Output of a DFT surrogate for real and hypothetical materials

Crystal & Space group & Theory & Result \\
\hline
BPtS$_{4}$Sb & P2$_{1}$ & ML-r2SCAN+rVV10 & hole mass 1.1 m_e \\
C12H19LaBr2O4S & Pc & ML-r2SCAN+rVV10 & hole mass 8 m_e \\
Cl$_{4}$I$_{2}$TeTl$_{2}$ & I4/m & ML-r2SCAN+rVV10 & hole mass 1.6 m_e \\
C$_{8}$H$_{10}$BaN$_{4}$O$_{8}$ & P$\bar{1}$ & ML-r2SCAN & hole mass 15 m_e \\
HfLa$_{2}$N$_{5}$Nb & Cmc2$_{1}$ & ML-r2SCAN & hole mass 1.1 m_e \\
Zn2AlPN4 & Pmn21 & ML-r2SCAN+rVV10 & hole mass 1.2 m_e \\
BiF$_{7}$Sn & P2$_{1}$/c & ML-r2SCAN & hole mass 1.5 m_e \\
C$_{4}$H$_{10}$BaN$_{8}$O$_{6}$ & P$\bar{1}$ & ML-r2SCAN+rVV10 & hole mass 13 m_e \\
Al$_{6}$Ca$_{3}$Hf$_{2}$Po$_{2}$Se$_{20}$ & P$\bar{3}$m1 & ML-r2SCAN+rVV10 & hole mass 1.5 m_e \\
Mg$_{3}$Bi$_{2}$ (magnesium bismuthide) & P4$_{2}$/nmc & ML-r2SCAN+rVV10, averaged at 300 K & mean hole mass 0.4 mₑ \\
C$_{5}$H$_{6}$ClAsO$_{5}$ & I$\bar{4}$ & ML-r2SCAN+rVV10 & hole mass 11 m_e \\
As$_{2}$H$_{16}$Si$_{16}$ & P2$_{1}$/c & ML-r2SCAN+rVV10 & hole mass 1.5 m_e \\
SbO(PO4) & Fddd & ML-r2SCAN & hole mass 5 m_e \\
Mg$_{3}$Mo$_{2}$O$_{8}$ & C222$_{1}$ & ML-r2SCAN+U & hole mass 10 m_e \\
Cl$_{6}$Fr$_{2}$LaNa & Fm$\bar{3}$m & ML-r2SCAN+rVV10 & hole mass 2.8 m_e \\
MnNa$_{4}$O$_{6}$Pt & R3m & ML-r2SCAN+U & hole mass 5 m_e \\
CoGeO$_{6}$Te & P$\bar{4}$2$_{1}$m & ML-r2SCAN+U+rVV10 & hole mass 10 m_e \\
C$_{24}$H$_{22}$O$_{12}$As$_{4}$Rb$_{2}$ & P$\bar{1}$ & ML-r2SCAN+rVV10 & hole mass 10 m_e \\
LaTiO$_{2}$N (lanthanum titanium oxynitride) & I2$_{1}$2$_{1}$2$_{1}$ & ML-r2SCAN & hole mass 1.1 m_e \\
Fr14K7Gd7Cd2ICl45 & I4/m & ML-r2SCAN+rVV10 & hole mass 9 m_e \\
Ca$_{2}$Mo$_{3}$O$_{8}$ & C2/m & ML-r2SCAN & hole mass 6 m_e \\
MgO$_{8}$P$_{2}$V$_{2}$ & C2/c & ML-r2SCAN+U & hole mass 22 m_e \\
Mg(HF2)2 & Fddd & ML-r2SCAN & hole mass 7 m_e \\
InN$_{5}$Zr$_{3}$ & Pbam & ML-HSE06 with spin-orbit coupling where it matters, averaged at 300 K, over all directions & mean hole mass in HSE06 0.9 mₑ \\